a-As$_{14}$Sb$_{57}$Se$_{29}$ / ML-r2SCAN+D3 (remark: a learned potential made the glass) / formation energy: -0.05 eV/atom
a-Si$_{0.86}$Al$_{0.09}$Ta$_{0.05}$O$_{1.98}$ / ML-r²SCAN (remark: a learned potential made the glass) / formation energy: -2.93 eV/atom
a-Si$_{0.65}$Sc$_{0.29}$Ta$_{0.06}$O$_{1.885}$ / ML-r²SCAN (remark: a learned potential made the glass) / formation energy: -3.10 eV/atom
a-As$_{18}$Ga$_{5}$Se$_{77}$ / ML-r2SCAN+D3 (remark: a learned potential made the glass) / formation energy: -0.03 eV/atom
a-AlSiLaO$_{x}$N$_{y}$ (Al:Si:La = 62:32:6, O:N = 72:28) / ML-r²SCAN (remark: a learned potential made the glass) / formation energy: -2.52 eV/atom
a-SiTaO$_{x}$N$_{y}$ (Si:Ta = 92:8, O:N = 65:35) / ML-r²SCAN (remark: a learned potential made the glass) / formation energy: -2.14 eV/atom
a-AlLaO$_{x}$N$_{y}$ (Al:La = 95:5, O:N = 85:15) / ML-r²SCAN (remark: a learned potential made the glass) / formation energy: -2.83 eV/atom
a-SiLaAlO$_{x}$N$_{y}$ (Si:La:Al = 49:39:12, O:N = 72:28) / ML-r²SCAN (remark: a learned potential made the glass) / formation energy: -2.73 eV/atom
a-As$_{55}$S$_{45}$ / ML-r2SCAN+D3 (remark: a learned potential made the glass) / formation energy: -0.01 eV/atom
amorphous Ti66Si34 oxynitride with 10% N / ML-r²SCAN (remark: a learned potential made the glass) / formation energy: -2.72 eV/atom
a-La$_{0.73}$Si$_{0.15}$Ba$_{0.12}$O$_{1.515}$ / ML-r²SCAN (remark: a learned potential made the glass) / formation energy: -3.40 eV/atom
a-Se$_{44}$Si$_{17}$Te$_{39}$ / ML-r2SCAN+D3 (remark: a learned potential made the glass) / formation energy: -0.13 eV/atom
amorphous Sb54Al46 oxide / ML-r²SCAN (remark: a learned potential made the glass) / formation energy: -2.33 eV/atom
amorphous Se53Mg47 oxynitride with 17% N / ML-r²SCAN (remark: a learned potential made the glass) / formation energy: -1.91 eV/atom
a-As$_{19}$S$_{81}$ / ML-r2SCAN+D3 (remark: a learned potential made the glass) / formation energy: 0.02 eV/atom
a-As$_{15}$Se$_{61}$Si$_{24}$ / ML-r2SCAN+D3 (remark: a learned potential made the glass) / formation energy: -0.28 eV/atom
amorphous Si72Mg28 oxynitride with 7% N / ML-r²SCAN (remark: a learned potential made the glass) / formation energy: -2.76 eV/atom
a-Si$_{0.42}$Y$_{0.32}$Ta$_{0.15}$Al$_{0.11}$O$_{1.86}$ / ML-r²SCAN (remark: a learned potential made the glass) / formation energy: -3.23 eV/atom
a-Si$_{0.54}$Al$_{0.46}$O$_{1.77}$ / ML-r²SCAN (remark: a learned potential made the glass) / formation energy: -2.99 eV/atom
amorphous Si74Y18Al8 oxide / ML-r²SCAN (remark: a learned potential made the glass) / formation energy: -3.08 eV/atom
amorphous Ge78Al11Ta11 oxynitride with 35% N / ML-r²SCAN (remark: a learned potential made the glass) / formation energy: -1.69 eV/atom
amorphous La54Al46 oxynitride with 38% N / ML-r²SCAN (remark: a learned potential made the glass) / formation energy: -2.53 eV/atom
a-Al$_{0.36}$Ta$_{0.35}$Si$_{0.29}$O$_{1.995}$ / ML-r²SCAN (remark: a learned potential made the glass) / formation energy: -2.98 eV/atom
a-Si$_{0.52}$Al$_{0.38}$Y$_{0.1}$O$_{1.76}$ / ML-r²SCAN (remark: a learned potential made the glass) / formation energy: -3.07 eV/atom